* 3C-SiC(100)/Re interface: ML-r²SCAN interface energy 2.19 J/m²
* 4H-SiC(000-1)/Mo3P interface: ML-r²SCAN interface energy 1.88 J/m²
* Si(111)/Mo2C interface, with interfacial Mo: ML-r²SCAN interface energy 0.97 J/m²
* GaAs(110)/Ti2Ga3 interface: ML-r²SCAN interface energy 0.86 J/m²
* CdS(0001)/Pd2As interface: ML-r²SCAN interface energy 0.68 J/m²
* GaN(000-1)/TiB interface: ML-r²SCAN interface energy -0.08 J/m²
* Ir on AlP(001): ML-r²SCAN interface energy 0.57 J/m²
* c-BN(001)/Ru2P interface: ML-r²SCAN interface energy 4.34 J/m²
* GaP(100)/Ru2Si interface: ML-r²SCAN interface energy 0.81 J/m²
* InAlAs2(001)/BaSi interface: ML-r²SCAN interface energy -0.64 J/m²
* AuAl2 on 4H-SiC(0001): ML-r²SCAN interface energy 1.96 J/m²
* GaAs(100)/Sm interface: ML-r²SCAN interface energy -3.64 J/m²
* 3C-SiC(110)/ScB2 interface: ML-r²SCAN interface energy 2.53 J/m²
* InAs(100)/ErPt3 interface: ML-r²SCAN interface energy 0.52 J/m²
* Ge(110)/Eu interface: ML-r²SCAN interface energy -2.06 J/m²
* RhGe on InGaP2(110): ML-r²SCAN interface energy 0.76 J/m²
* RhSn on ZnO(10-10): ML-r²SCAN interface energy 1.25 J/m²
* InGaAs2(001)/CuAl2 interface: ML-r²SCAN interface energy 0.73 J/m²
* O-terminated diamond(100)/TaPt3 interface: ML-r²SCAN interface energy -0.93 J/m²
* F-terminated diamond(100)/YCu2 interface: ML-r²SCAN interface energy -2.91 J/m²
* Si(110)/ZrZn2 interface, with interfacial Mo: ML-r²SCAN interface energy 0.31 J/m²
* Mg2Er on ZnS(001): ML-r²SCAN interface energy -1.72 J/m²
* CoSi on CdZnTe2(110): ML-r²SCAN interface energy 1.82 J/m²
* Ga2AsP(001)/VPt interface: ML-r²SCAN interface energy 0.85 J/m²